Machine-learning estimates (not simulated directly)

We ran ML-r²SCAN+rVV10 on rhombohedral Bi₁₂Rh₃Ti (32̄1̄2) [#148] and found that its surface energy γ is 0.76 J m-2.
We ran ML-DFT (LDA) on orthorhombic GaRu (011) [#62] and found that its surface energy γ is 1.95 J m-2.